Machine-learning estimates, not calculations

{"formula": "film of rhombohedral LiPb (10-11) on stannite-type Ag2ZnSnS4 (001)", "xc": "ML-r2SCAN+rVV10", "remark": "this method failed a lab check: work of separation", "W_sep [J m-2]": 1.41}
{"formula": "Pmmn Cu3Al(021) on I4/mcm Ni2B(110)", "xc": "ML-r2SCAN+rVV10", "W_sep [J m-2]": 3.75}
{"formula": "I4/mmm TiAl3(001) on I41md NbP(001)", "xc": "ML-r2SCAN+rVV10", "W_sep [J m-2]": 4.1}
{"formula": "P-62m NaO(10-10) on P-6m2 InSe(0001)", "xc": "ML-r2SCAN+rVV10", "W_sep [J m-2]": 0.43}